Machine-learning estimates, not calculations

{"formula": "monoclinic HfO2", "sg": "P21/c", "case": "W on Hf's site next to interstitial Cu", "xc": "ML-HSE06", "remark": "shallow levels aren't counted", "ε(2-/3-) − E_v [eV]": 5.36}
{"formula": "GaN", "case": "Cd–Mo complex (Cd_Ga–Mo_Ga)", "xc": "estimated HSE06", "remark": "shallow levels aren't counted", "ε(2+/+) − E_v [eV]": 1.24}